Machine-learning estimates, not calculations

Al2O3 (R-3c), Pd migration by the interstitial mechanism, corundum, charge +4 by ML-estimated r²SCAN -> migration barrier 4.08 eV
wurtzite AlN (P63mc), As on N's site next to a vacancy of Al by surrogate HSE (remark: shallow levels aren't counted) -> transition level above valence band (+4/+3) 0.33 eV
cubic TiC (Fm-3m), Be–vacancy pair moving on the C sublattice, rock-salt by ML-estimated r²SCAN -> migration barrier 4.25 eV
monoclinic ZrO2 (P21/c), defect pair of Lu substituting for Zr and Ga substituting for Zr by estimated HSE -> binding energy (positive if they attract) (between neutral defects) 1.42 eV
baddeleyite-type HfO2, defect pair of Fe substituting for Hf and C substituting for Hf by ML-estimated HSE -> binding energy (positive if they attract) (C_Hf(-2) + Fe_Hf(-2) → C_Hf–Fe_Hf(-4)) -0.11 eV
monoclinic HfZrO4 (Pc), defect pair of Ta substituting for Zr and Re substituting for Zr, atomically ordered alloy by estimated HSE -> binding energy (positive if they attract) (Re_Zr(+1) + Ta_Zr(+1) → Re_Zr–Ta_Zr(+2)) -0.01 eV
β-Si3N4 (P63/m), Sc on Si's site next to a vacancy of N by ML-estimated HSE -> binding energy (positive if they attract) (Sc_Si(-1) + v_N(-1) → Sc_Si–v_N(-2)) 0.79 eV
monoclinic Ga2O3, defect pair of S substituting for O and Nb substituting for Ga by estimated HSE -> binding energy (positive if they attract) (Nb_Ga(+2) + S_O(+2) → Nb_Ga–S_O(+4)) -1.13 eV
hexagonal SiC (P63mc), Bi interstitial migration, 4H, charge state -1 by ML-predicted r²SCAN -> migration barrier 1.91 eV
bixbyite In2O3, defect pair of F substituting for O and As substituting for In by surrogate HSE -> binding energy (positive if they attract) (Fermi level at the host's own trapped hole's level) -0.43 eV
cubic diamond (C), defect pair of the Li interstitial and a substitutional Mg impurity by ML-predicted HSE -> binding energy (positive if they attract) (between neutral defects) 5.93 eV
Si, defect pair of the Fe interstitial and a substitutional As impurity by surrogate HSE -> binding energy (positive if they attract) (As_Si(+1) + Fe_i(0) → As_Si–Fe_i(+1)) -0.01 eV